Task: estimate the ML-r2SCAN meta-GGA result for Ta₃Pt/a-HfSiO₄ (remark: a learned potential made the glass).
Answer: unrelaxed work of separation 2.10 J/m^2

Task: estimate the ML-r2SCAN meta-GGA result for Ca₃Ru/a-Al₂O₃ (remark: a learned potential made the glass).
Answer: unrelaxed work of separation 2.49 J/m^2

Task: estimate the ML-r2SCAN meta-GGA result for largely disordered YTi on amorphous ZrO2 with 2 O/nm² between them (remark: a learned potential made the glass).
Answer: unrelaxed work of separation 4.92 J/m^2

Q: What does ML-r2SCAN meta-GGA give for crystalline Al3Mo on amorphous Al2O3 with 2 O/nm² between them (remark: a learned potential made the glass)?
A: The unrelaxed work of separation is 1.77 J/m^2.